{"compound": "non-crystalline Si-C (24 at.% C, balance Si, ρ = 2.583 g/cm³)", "method": "ML-r²SCAN", "remark": "a learned potential made the glass", "static dielectric constant": 18.1}
{"compound": "amorphous Y49Hf25Al26 oxide", "method": "ML-r²SCAN", "remark": "a learned potential made the glass", "static dielectric constant": 16.6}
{"compound": "amorphous Mg48La31Ge21 oxide", "method": "ML-r²SCAN", "remark": "a learned potential made the glass", "static dielectric constant": 15.1}
{"compound": "non-crystalline silicon boron oxynitride (B/(Si+B) = 0.42, N/(N+O) = 0.91)", "method": "ML-r²SCAN", "remark": "a learned potential made the glass", "static dielectric constant": 7.38}
{"compound": "non-crystalline Ge0.61Te0.31Se0.08", "method": "ML-r²SCAN", "remark": "a learned potential made the glass", "static dielectric constant": 27.4}
{"compound": "non-crystalline Ta0.52La0.31Si0.17O2.1", "method": "ML-r²SCAN", "remark": "a learned potential made the glass", "static dielectric constant": 17.0}
{"compound": "non-crystalline Sn0.41In0.35Mg0.24O1.59", "method": "ML-r²SCAN", "remark": "a learned potential made the glass", "static dielectric constant": 14.5}
{"compound": "non-crystalline B0.8Mg0.12Al0.08O1.44", "method": "ML-r²SCAN", "remark": "a learned potential made the glass", "static dielectric constant": 4.46}
{"compound": "non-crystalline Hf0.77La0.08Sr0.08Al0.07O1.85", "method": "ML-r²SCAN", "remark": "a learned potential made the glass", "static dielectric constant": 18.2}
{"compound": "non-crystalline silicon aluminum hafnium oxynitride (Al/(Si+Al+Hf) = 0.33, Hf/(Si+Al+Hf) = 0.32, N/(N+O) = 0.27)", "method": "ML-r²SCAN", "remark": "a learned potential made the glass", "static dielectric constant": 11.2}
{"compound": "non-crystalline Ga0.18Ge0.29Te0.53", "method": "ML-r²SCAN", "remark": "a learned potential made the glass", "static dielectric constant": 21.5}
{"compound": "non-crystalline Te0.58Nb0.24Ti0.18O2.12", "method": "ML-r²SCAN", "remark": "a learned potential made the glass", "static dielectric constant": 25.2}
{"compound": "non-crystalline Si0.54Ge0.38Zr0.08O2", "method": "ML-r²SCAN", "remark": "a learned potential made the glass", "static dielectric constant": 5.04}
{"compound": "non-crystalline Zn0.51In0.39Sn0.1Ox", "method": "ML-r²SCAN", "remark": "a learned potential made the glass", "static dielectric constant": 14.8}
{"compound": "amorphous Si69Mg19Al12 oxide", "method": "ML-r²SCAN", "remark": "a learned potential made the glass", "static dielectric constant": 5.26}
{"compound": "amorphous Bi65Te21Al14 oxide", "method": "ML-r²SCAN", "remark": "a learned potential made the glass", "static dielectric constant": 23.1}
{"compound": "non-crystalline In0.08Ge0.32Te0.08Se0.52", "method": "ML-r²SCAN", "remark": "a learned potential made the glass", "static dielectric constant": 15.1}
{"compound": "non-crystalline La0.57Nb0.25Ta0.18O1.93", "method": "ML-r²SCAN", "remark": "a learned potential made the glass", "static dielectric constant": 22.7}
{"compound": "non-crystalline Si0.55N0.23O0.22 (ρ = 2.272 g/cm³)", "method": "ML-r²SCAN", "remark": "a learned potential made the glass", "static dielectric constant": 9.3}
{"compound": "amorphous W64Se22Al14 oxide", "method": "ML-r²SCAN", "remark": "a learned potential made the glass", "static dielectric constant": 9.0}
{"compound": "amorphous Ti56Nb24Al20 oxide", "method": "ML-r²SCAN", "remark": "a learned potential made the glass", "static dielectric constant": 23.4}
{"compound": "glassy (SnO2)0.721(Ga2O3)0.093(SiO2)0.098(WO3)0.087", "method": "ML-r²SCAN", "remark": "a learned potential made the glass", "static dielectric constant": 13.1}
{"compound": "non-crystalline Sn0.35In0.34Mg0.31O1.52", "method": "ML-r²SCAN", "remark": "a learned potential made the glass", "static dielectric constant": 14.3}
{"compound": "non-crystalline Ti0.76Zr0.24Ox", "method": "ML-r²SCAN", "remark": "a learned potential made the glass", "static dielectric constant": 29.8}
{"compound": "non-crystalline Te0.67Ti0.21Bi0.1Si0.02O1.95", "method": "ML-r²SCAN", "remark": "a learned potential made the glass", "static dielectric constant": 23.7}
{"compound": "amorphous Hf65As35 oxide", "method": "ML-r²SCAN", "remark": "a learned potential made the glass", "static dielectric constant": 14.3}
{"compound": "amorphous Ta96Sr4 oxide", "method": "ML-r²SCAN", "remark": "a learned potential made the glass", "static dielectric constant": 19.2}
{"compound": "amorphous Al42Si37Fe21 oxynitride with 5% N", "method": "ML-r²SCAN", "remark": "a learned potential made the glass", "static dielectric constant": 7.29}
{"compound": "non-crystalline silicon aluminum yttrium oxynitride (Al/(Si+Al+Y) = 0.32, Y/(Si+Al+Y) = 0.02, N/(N+O) = 0.37)", "method": "ML-r²SCAN", "remark": "a learned potential made the glass", "static dielectric constant": 7.23}
{"compound": "non-crystalline boron-nitrogen-hydrogen (61 at.% B, 35 at.% N and 4 at.% H, ρ = 3.420 g/cm³)", "method": "ML-r²SCAN", "remark": "a learned potential made the glass", "static dielectric constant": 10.8}
{"compound": "non-crystalline silicon boron zirconium oxynitride (B/(Si+B+Zr) = 0.16, Zr/(Si+B+Zr) = 0.04, N/(N+O) = 0.22)", "method": "ML-r²SCAN", "remark": "a learned potential made the glass", "static dielectric constant": 4.87}
{"compound": "non-crystalline Mg0.28As0.41Se0.31", "method": "ML-r²SCAN", "remark": "a learned potential made the glass", "static dielectric constant": 12.7}